ML-HSE06 + SOC gives an Al0.9375In0.0625Sb/AlSb heterostructure, pseudomorphic on GaSb(001) (remark: this method failed a lab check) an electron barrier from the first layer into the second of 0.01 eV.